1. Li8PuS6(01-15) (R-3), from the bulk band edges: ML-r²SCAN+rVV10 ionisation energy 5.12 eV
2. ordered Ca2Al1.5Ga1.5Pt (C2/m): ML-r2SCAN estimated energy gap 0.00 eV
3. a-Si0.81W0.19OxNy (N/(N+O) = 0.09): ML-r²SCAN+rVV10 (remark: a learned potential made the glass) Young modulus 67 GPa
4. TiCu2Al on AlN(10-10): ML-r²SCAN with HSE06 band edges (remark: this method failed a lab check) electron injection barrier 2.51 eV
5. La2ScAg3Bi4O12 (P4/mmm): ML-r2SCAN effective mass of electrons 0.38 m0
6. (PH4)3Zr2(SeO4)F9·2H2O (C2/m): ML-r²SCAN+rVV10 hole effective mass 8.5 m0
7. Mg2B2N (P63/mmc): ML-r2SCAN rigidity modulus 89 GPa
8. Sr4N2BrF (R-3m): ML-r2SCAN hole effective mass 13.7 m0
9. a-Al0.52Zr0.48OxNy (N/(N+O) = 0.41): ML-r²SCAN+rVV10 (remark: a learned potential made the glass) mass per unit volume 4.47 g/cm³
10. ordered Cs0.5Li0.5F (C2/c): ML-r2SCAN ε(0) 7.3
11. PtY/ZrO2: ML-r2SCAN (remark: a learned potential made the glass; this method failed a lab check) eWF 3.61 eV
12. amorphous Nb90Ga10 oxide: ML-r2SCAN (remark: a learned potential made the glass) static dielectric constant 21.7
13. TiMoMnB2(100) (P4/mbm): ML-r2SCAN WF 4.10 eV
14. Ni3P(110) grown on SrZnF4(001): ML-r²SCAN+rVV10 (remark: this method failed a lab check) work of separation 0.62 J/m^2
15. ZnGa4As4S (R3m), C on As's site: ML-HSE06 (remark: further charges may be stable) acceptor level (−/0) above Ev 0.04 eV
16. amorphous MgO/Al2O3-doped HfO2 (11.2 mol% MgO and 1.5 mol% Al2O3): ML-r²SCAN with HSE06's shift (remark: a learned potential made the glass; this method failed a lab check) estimated Tauc gap energy ET 5.53 eV
17. a-Te76B15H9 (2.420 g/cc): ML-r2SCAN (remark: a learned potential made the glass) static dielectric constant 25.2
18. Ba6Cr2Pt3S10 (C2): ML-HSE06 estimated energy gap 0.93 eV
19. Rb2O(111) on c-BN(110): ML-r²SCAN+rVV10 with HSE06 band edges VBO (film relative to the substrate) 3.40 eV
20. ML GaTe on a VN(100) electrode: ML-r²SCAN+rVV10 Wad (unrelaxed) 0.40 J/m^2
21. ThCl4(001) on Ca4P2O(001): ML-r²SCAN+rVV10 with HSE06 band edges VBO (film relative to the substrate) -3.56 eV
22. ML MoSSe (Se side down) on an Ir(111) electrode: ML-r²SCAN+rVV10 with HSE06 band edges (remark: this method failed a lab check) electron injection barrier 1.02 eV
23. crystalline Mo3YN4/HfO2, interfacial oxygen 4.5 nm⁻²: ML-r2SCAN (remark: a learned potential made the glass) W_sep (unrelaxed) 4.00 J/m^2
24. monolayer GaS on ZrC(100): ML-r²SCAN+rVV10 Wad (unrelaxed) 0.50 J/m^2
25. PtCaAg10 (Pmmm): ML-r2SCAN resistivity ρ at 300 K 5.5 micro-ohm cm
26. Ra3La(BO3)3 (R-3), temperature: 300: ML-r2SCAN isotropic average of the lattice thermal conductivity tensor at room temperature without isotopic disorder (phonon Boltzmann equation, r2SCAN meta-GGA) 0.81 W/(m K)
27. Sr2Zn3Ge6 (P-62m): ML-r2SCAN bulk elastic modulus 61 GPa
28. Cu2WTe4 (I-43m): ML-r2SCAN hole effective mass 0.78 m0
29. GaAs(100) on ZnCN2(110): ML-r²SCAN+rVV10 with HSE06 band edges VBO (film relative to the substrate) 2.19 eV
30. MgZnGe2P4 (I-4): ML-r²SCAN+rVV10 bulk elastic modulus 79 GPa
31. a-Ge84As16: ML-HSE06 (remark: a learned potential made the glass) estimated energy gap excluding band tails 1.53 eV
32. SrLuVO4 (P4122): ML-HSE06 estimated energy gap 2.89 eV